Note: every value here is a machine-learned estimate of the named method's result; none was calculated or measured. Some random noise has been added.

Note on an interstitial B atom and the Ni_i defect on neighbouring sites in quartz-type GeO2: pairing energy (isolated neutral defects minus neutral pair, positive if bound) with estimated HSE06 is about 1.2 eV.
Result for zinc-blende GaAs with an interstitial Zn atom sitting right next to an extra Pt atom between lattice sites (remark: all defects neutral), estimated HSE06 level, defect-defect binding energy: 0.8 eV.
Estimated defect binding energy (pair and separate parts all uncharged, positive means bound) for the nearest-neighbour configuration of an interstitial Ni atom and Cr on the Zn sublattice in wurtzite ZnO (estimated HSE06): about 1.09 eV.
The estimated HSE06 functional places the defect binding energy (pair and separate parts all uncharged, positive means bound) for C substituting for Mg in the first coordination shell of an extra H atom between lattice sites in MgO (Fm-3m) at 4.0 eV.
The predicted defect-pair binding energy for a defect pair in HfO2 (Pca21) with an interstitial Fe atom next to interstitial Sc (remark: all defects neutral), using estimated HSE06, is 0.7 eV.
Q: What is the estimated HSE06 binding energy (drop in energy from two distant neutral defects to one neutral pair) for the Sc_i defect immediately neighbouring substitutional Cd on the Si site in hafnon, HfSiO4? A: about 9.40 eV.
If you need the defect-defect binding energy for the P_C substitutional defect adjacent to Sb on the Si sublattice in 4H-SiC (remark: all defects neutral), estimated HSE06 gives 0.9 eV.
With the estimated HSE06 functional, the pairwise binding energy for the nearest-neighbour configuration of one As atom in place of a host S atom and an added B atom on top of the layer in monolayer WS2 (remark: all defects neutral) works out to 2.6 eV.
The estimated HSE06 functional places the binding energy (neutral pair relative to its separate neutral parts, positive if bound) for Y2O3 (Ia-3) with an extra Co atom between lattice sites sitting right next to interstitial F at about 4.0 eV.
